# ML estimates

At the ML-r²SCAN with HSE06 band edges level, Al$_{Sc}$ in Sc$_{3}$InO$_{6}$ (R$\bar{3}$, #148) (remark: further charges may be stable) shows a donor level (0/1+) above E$_{v}$ of 0.7 eV.

At the ML-HSE level, F$_{O}$ in TlSiAsO$_{6}$ (P312, #149) (remark: further charges may be stable) shows a donor level (0/1+) above E$_{v}$ of 2.7 eV.

At the ML-DD-RSH-CAM level, Zr$_{Y}$ in Y$_{2}$ZrO$_{5}$ (Pnma, #62) (remark: further charges may be stable) shows a donor level (0/1+) above E$_{v}$ of 5.5 eV.

According to ML-HSE, Se on Sm's site in CsSmMgSe3 (Cmcm) (remark: further charges may be stable; 4f levels left out) has a donor level (0/1+) above E$_{v}$ of 1.0 eV.

At the ML-r²SCAN with HSE06 band edges level, interstitial H in GaSbO4 (P2/c) (remark: further charges may be stable) shows a donor level (0/1+) above E$_{v}$ of 3.4 eV.

At the ML-DD-RSH-CAM level, W$_{Sb}$ in half-Heusler yttrium platinum antimonide (remark: further charges may be stable) shows a donor level (0/1+) above E$_{v}$ of 0.1 eV.

According to ML-r²SCAN with HSE06 band edges, v$_{Zr}$ in Si$_{3}$ZrO$_{8}$ (P$\bar{1}$, #2) (remark: further charges may be stable) has a donor level (0/1+) above E$_{v}$ of 1.1 eV.

According to ML-r²SCAN with HSE06 band edges, v$_{As}$ in CdAs$_{2}$ (cadmium diarsenide) (C2/c, #15) (remark: further charges may be stable) has a donor level (0/1+) above E$_{v}$ of 0.6 eV.

At the ML-HSE level, Sb$_{Ge}$ in Ge (germanium) (P$\bar{1}$, #2) (remark: further charges may be stable) shows a donor level (0/1+) above E$_{v}$ of 0.8 eV.

According to ML-r²SCAN with HSE06 band edges, Mn$_{Cd}$ in ordered Cd$_{0.5}$Zn$_{0.5}$O (Pna2$_{1}$, #33) (remark: further charges may be stable) has a donor level (0/1+) above E$_{v}$ of 1.2 eV.

According to ML-HSE, La$_{Ba}$ in BaF$_{2}$ (barium fluoride) (Pnma, #62) (remark: further charges may be stable) has a donor level (0/1+) above E$_{v}$ of 8.3 eV.

According to ML-HSE, S on O's site in HgCd2O3 (R-3m) (remark: further charges may be stable) has a donor level (0/1+) above E$_{v}$ of 0.3 eV.

At the ML-r²SCAN with HSE06 band edges level, Br on Se's site in Tb2O2Se (P-3m1) (remark: further charges may be stable; 4f levels left out) shows a donor level (0/1+) above E$_{v}$ of 3.0 eV.

According to ML-HSE, H$_{i}$ in MgScGaS$_{4}$ (Imma, #74) (remark: further charges may be stable) has a donor level (0/1+) above E$_{v}$ of 1.5 eV.

At the ML-HSE level, Cu vacancy in KGd2CuSe4 (Cmcm) (remark: further charges may be stable) shows a donor level (0/1+) above E$_{v}$ of 0.0 eV.

According to ML-r²SCAN with HSE06 band edges, Ag$_{i}$ in Ag$_{2}$WO$_{4}$ (silver tungstate) (P$\bar{1}$, #2) (remark: further charges may be stable) has a donor level (0/1+) above E$_{v}$ of 2.5 eV.

At the ML-r²SCAN with HSE06 band edges level, Se$_{As}$ in ZnAs$_{2}$ (zinc diarsenide) (P4$_{3}$2$_{1}$2, #96) (remark: further charges may be stable) shows a donor level (0/1+) above E$_{v}$ of 1.3 eV.

According to ML-r²SCAN+rVV10 with HSE06 band edges, Ga$_{S}$ in FrTmS$_{2}$ (R$\bar{3}$m, #166) (remark: further charges may be stable; 4f levels left out) has a donor level (0/1+) above E$_{v}$ of 1.7 eV.

According to ML-r²SCAN with HSE06 band edges, Ge vacancy in GeSi5 (Pbam) (remark: further charges may be stable) has a donor level (0/1+) above E$_{v}$ of 0.2 eV.

At the ML-DD-RSH-CAM level, I$_{S}$ in Ni$_{4}$Sn$_{2}$As$_{2}$S$_{5}$O$_{10}$ (P4mm, #99) (remark: further charges may be stable) shows a donor level (0/1+) above E$_{v}$ of 1.9 eV.

According to ML-HSE, Al$_{P}$ in Al$_{3}$O$_{3}$(PO$_{4}$) (C2, #5) (remark: further charges may be stable) has a donor level (0/1+) above E$_{v}$ of 0.7 eV.

At the ML-DD-RSH-CAM level, Zr$_{La}$ in La$_{2}$OS$_{2}$ (Ibam, #72) (remark: further charges may be stable) shows a donor level (0/1+) above E$_{v}$ of 2.4 eV.

At the ML-r²SCAN with HSE06 band edges level, Ru$_{O}$ in YVO$_{4}$ (yttrium orthovanadate) (I4$_{1}$/a, #88) (remark: further charges may be stable) shows a donor level (0/1+) above E$_{v}$ of 2.9 eV.

According to ML-HSE, P$_{Si}$ in Cu$_{2}$SiS$_{3}$ (Cc, #9) (remark: further charges may be stable) has a donor level (0/1+) above E$_{v}$ of 0.7 eV.